{"formula": "Sb₈S₃", "sg": "R-3m", "xc": "ML-r2SCAN+rVV10", "K0 [GPa]": 37.3}
{"formula": "CuMnGeS₄", "sg": "Imma", "xc": "ML-DFT (r2SCAN)", "plasma energy [eV]": 2.01}
{"formula": "Ga₂SiS₄", "sg": "I4/m", "xc": "ML-r2SCAN+rVV10", "estimated bandgap energy [eV]": 1.52}
{"formula": "a-Nb₀.₇Zr₀.₃O₂.₃₅–4H-SiC interface", "xc": "ML-r2SCAN with hybrid band edges", "remark": "a learned potential made the glass; this method failed a lab check", "conduction band discontinuity ΔEc (positive if higher in the insulator) [eV]": -0.15}
{"formula": "Fe₂AuCu", "sg": "P4mm", "xc": "ML-DFT (r2SCAN)", "estimated bandgap energy [eV]": 0.00}
{"formula": "(11-20)-oriented ZnAlSbS surface", "sg": "R3m", "xc": "ML-r2SCAN+rVV10", "VBM depth below vacuum [eV]": 5.10}
{"formula": "F-43m CdS(110) on F-43m GaN(110)", "xc": "ML-r2SCAN+rVV10 with HSE06 band edges", "valence band discontinuity ΔEv (positive if higher in the film) [eV]": 0.12}
{"formula": "P-4m2 InGaSb2(100) [zincblende (110)] on Pmc21 AlGaN2(110) [wurtzite (10-10)]", "xc": "ML-r2SCAN+rVV10", "remark": "this method failed a lab check", "work of interfacial separation [J m⁻²]": 1.01}